Approximate values from a learned model for possibly hypothetical materials

* interface of GaSb₀.₈₁₂₅As₀.₁₈₇₅ with In₀.₃₇₅Al₀.₅Ga₀.₁₂₅As, pseudomorphic on InP(001): ML-HSE06+SOC (remark: this method failed a lab check) valence band lineup (first layer measured from the second layer) 0.94 eV